Machine-learning estimates, not calculations

At the estimated r2SCAN+rVV10 level, a film of Sn(110) [I4_1/amd] on TiSb2(101) [I4/mcm] shows an ideal work of separation (W_sep) of 1.28 J/m2.
At the estimated r2SCAN+rVV10 level, a film of MnIr(110) [P4/mmm] on MoTe2(0001) [P6_3/mmc] (remark: this method failed a lab check: work of separation) shows an ideal work of separation (W_sep) of 1.3 J/m2.
At the estimated r2SCAN+rVV10 level, a film of Ac(111) [Fm-3m] on Al2O3(100) [C2/m] (remark: this method failed a lab check: work of separation) shows an ideal work of separation (W_sep) of 0.63 J/m2.
According to estimated r2SCAN+rVV10, Pm-3m ZrRu(100) on P42/mnm SnO2(101) (remark: this method failed a lab check: work of separation) has an ideal work of separation (W_sep) of 4.53 J/m2.